# Predictions of a model fitted to DFT for possibly hypothetical materials (not calculations)

ML-hybrid DFT (HSE06) run on CH4CuMoS4 [I-4, No. 82] finished: electronic permittivity = 5.32
ML-DFT (r2SCAN) run on Y7TeAs9Ir19 [P4/mmm, No. 123] finished: energy of formation = -0.69 eV/atom
ML-DFT (r2SCAN) run on beta-tungsten, dilute limit of Ti doping finished: heat of solution from its element = -0.39 eV
ML-r²SCAN+rVV10 run on a-Si0.78Al0.22O1.375N0.344 (remark: a learned potential made the glass) finished: density = 2.55 g/cm³
ML-hybrid DFT (HSE06) run on SnGeSe2 [Pm], (010) surface, from the bulk band edges finished: ionization energy = 4.58 eV
ML-DFT (r2SCAN) run on Rh-Al compound Rh3Al [Pm-3m, No. 221], (111) slab finished: surface energy = 1.94 J/m2
ML-r²SCAN+rVV10 run on amorphous Si55Na36Al9 oxide (remark: a learned potential made the glass) finished: Young's modulus = 54 GPa
ML-DFT (r2SCAN) run on Pd17Ga4Te4 [I4/m] finished: bulk modulus = 103 GPa
an ML model of the study of a defect (r²SCAN, against HSE06's band edges) run on Zr2ON2 [C2/m, No. 12], substitutional Cr on the Zr site (Cr_Zr) (remark: further charges may be stable) finished: defect's formation energy in mid-gap, under the growth that favours it = 1.96 eV
ML-DFT (r2SCAN) run on GaP(100) contacted by Mo2B finished: interface energy = 1.32 J/m²
ML-DFT-PBEsol run on hafnium copper phosphide Hf21CuP8 [Cmcm, No. 63], (010) slab finished: surface energy = 2.15 J/m2
ML-DFT (r2SCAN) run on lanthanum rhodium silicide LaRhSi3 [I4mm, No. 107] finished: shear modulus = 66 GPa
ML-r²SCAN+rVV10 run on ZnIn4P4Se [R3m, No. 160], neutral Se vacancy (V_Se), Se-rich growth conditions finished: defect formation energy = 2.98 eV
ML-r²SCAN+rVV10 run on 2L-TiVS4 (remark: this method failed a lab check) finished: work of separation = 0.344 J/m²
ML-r²SCAN+rVV10 with HSE06 band edges run on orthorhombic CaZrO3(001) on tetragonal SnO2(110) finished: valence offset (film less substrate) = -0.16 eV
ML-r²SCAN+U run on strontium iron oxide SrFe2O3 [C2/c, No. 15] finished: shear modulus = 37.7 GPa
ML-r²SCAN+U run on Cs4KLiP2F12 [Pm, No. 6], neutral Cs vacancy (V_Cs), Cs-rich growth conditions finished: defect formation energy = 4.59 eV
ML-r²SCAN with hybrid band edges run on amorphous Nd0.7Ta0.3O1.8 on 4H-SiC (remark: a learned potential made the glass; this method failed a lab check; 4f levels left out) finished: electron barrier = 0.24 eV
ML-DFT-PBEsol run on BaSrMg2Ta2N6 [Pmmn, No. 59] finished: shear modulus = 60 GPa
ML-hybrid DFT (HSE06) run on Li3CaCuTe3 [R3m] finished: electronic permittivity = 6.00
ML-r²SCAN with HSE06's shift run on amorphous 30.4Nb2O5–41.5TiO2–17.8Ta2O5–10.4ZrO2 (mol%) (remark: a learned potential made the glass; this method failed a lab check) finished: estimated Tauc gap = 4.19 eV
ML-hybrid DFT (HSE06) run on strontium scandium oxide Sr2Sc2O5 [Pmma, No. 51] finished: estimated band gap = 4.32 eV
ML-r²SCAN+D3 run on amorphous Ga13Te2Se68S17 (remark: a learned potential made the glass) finished: estimated gap without tail states = 1.34 eV
ML-hybrid DFT (HSE06) run on Cs2Y2PaS6 [C2/m] finished: estimated band gap = 2.03 eV